tetragonal BaNdGaO4 (I4mm, #107) was studied in ML-DFT-r2SCAN (remark: without LO-TO splitting), where its top zone-centre optical mode equals 618 cm-1.

Within ML-PBE0, orthorhombic Gd2TiO5 (Cmc21, #36) (remark: without LO-TO splitting) is found to have a top zone-centre optical mode of 804 cm-1.

Within ML-DFT-r2SCAN, tetragonal Na3V3Cr5Se9 (P42/mcm, #132) (remark: without LO-TO splitting) is found to have a top zone-centre optical mode of 307 cm-1.

Within ML-r2SCAN+rVV10, monoclinic InVSe2 (Pm, #6) (remark: without LO-TO splitting) is found to have a top zone-centre optical mode of 286 cm-1.

Within ML-DFT-r2SCAN, tetragonal GdZnPO (P4/nmm, #129) (remark: without LO-TO splitting) is found to have a top zone-centre optical mode of 497 cm-1.

Within ML-DFT-r2SCAN, monoclinic neodymium oxyorthosilicate (P21/c, #14) (remark: without LO-TO splitting) is found to have a top zone-centre optical mode of 1008 cm-1.

Within ML-DFT-r2SCAN, Sm3WO7 (Cm) (remark: without LO-TO splitting) is found to have a top zone-centre optical mode of 802 cm-1.

Within ML-DFT-r2SCAN, YZn2Ga2AgBi6S16 (P-1) (remark: without LO-TO splitting) is found to have a top zone-centre optical mode of 365 cm-1.

orthorhombic Ag2CoF4 (Pbam, #55) was studied in ML-DFT-r2SCAN (remark: without LO-TO splitting), where its top zone-centre optical mode equals 422 cm-1.

Within ML-DFT-r2SCAN, cubic SrAl3 (I-43m, #217) (remark: without LO-TO splitting) is found to have a top zone-centre optical mode of 341 cm-1.

rhombohedral ZnCoFe4S8 (R3m, #160) was studied in ML-r2SCAN+U (remark: without LO-TO splitting), where its top zone-centre optical mode equals 392 cm-1.

orthorhombic potassium tetrafluoroindate (Cmcm, #63) was studied in ML-DFT-r2SCAN (remark: without LO-TO splitting), where its top zone-centre optical mode equals 556 cm-1.

Within ML-DFT-r2SCAN, monoclinic FeGe6Bi3S13 (P21/m, #11) (remark: without LO-TO splitting) is found to have a top zone-centre optical mode of 355 cm-1.

orthorhombic RaSiO3 (Pmm2, #25) was studied in ML-DFT-r2SCAN (remark: without LO-TO splitting), where its top zone-centre optical mode equals 1037 cm-1.

Within ML-r2SCAN+rVV10, monoclinic BaGeS2 (P21/c, #14) (remark: without LO-TO splitting) is found to have a top zone-centre optical mode of 357 cm-1.

cubic BaCaU4O12 (Fm-3m, #225) was studied in ML-PBEsol+U (remark: without LO-TO splitting), where its top zone-centre optical mode equals 724 cm-1.